Estimates, from a fitted model

# ML-estimated atomic volume [Å³/atom]; ML-estimated Debye temperature [K]; ML-estimated linear thermal expansion coefficient [10⁻⁶ K⁻¹]
Y2.9Er0.1Mg7Ru is 24.3 307 16
BaHo<sub>2</sub>PdS<sub>5</sub> (barium holmium palladium sulfide) is 22.6 266 12
Cs<sub>2</sub>Ca<sub>3</sub>P<sub>4</sub>O<sub>12</sub>F<sub>4</sub> is 15.91 342 18
K<sub>3</sub>MnS<sub>3</sub> (potassium manganese sulfide) is 28.2 228 28
Rb<sub>2</sub>PdS<sub>4</sub>N<sub>4</sub> is 22.7 172 31
BaH<sub>2</sub>Pb<sub>2</sub>Br<sub>3</sub>O<sub>2</sub> is 21.8 147 24
As<sub>2</sub>H<sub>16</sub>PbC<sub>6</sub>Cl<sub>2</sub> is 11.97 209 28
Al<sub>3</sub>Se<sub>3</sub>I is 27.9 203 17
PS<sub>3</sub>O is 22.5 218 22
NiGeF<sub>6</sub> is 11.79 418 20
orthorhombic CSb<sub>2</sub> (space group Pnnm, No. 58) is 21.1 248 12
Gd<sub>6</sub>Sb<sub>2</sub>Mo is 28.1 200 12
YI3O9 is 15.10 259 22
NaMgNO<sub>4</sub> is 11.49 476 25
cubic K<sub>2</sub>Ca<sub>2</sub>Be<sub>3</sub>F<sub>12</sub> (potassium calcium beryllium fluoride) (space group P2<sub>1</sub>3, No. 198) is 13.35 406 21
Mo<sub>6</sub>CCl<sub>18</sub> is 23.3 194 22
SnH8C3.76Mo0.24Br4O2 is 15.78 168 28
LiCo(SeO4)F is 11.80 395 17
monoclinic BaMg<sub>2</sub>SbH<sub>7</sub>O<sub>9</sub> (space group P2<sub>1</sub>/c, No. 14) is 9.75 431 17
Cs-Rb compound Cs<sub>0.92</sub>Rb<sub>0.08</sub> is 109.1 41.8 60
ScVIr<sub>2</sub>O<sub>8</sub> (scandium vanadium iridium oxide) is 11.23 439 4.6
K2WCl5O is 25.4 171 34
CsNa<sub>2</sub>BS<sub>3</sub> is 25.4 206 28
Tb-Cu-Bi compound TbCuBi<sub>2</sub> is 24.3 167 16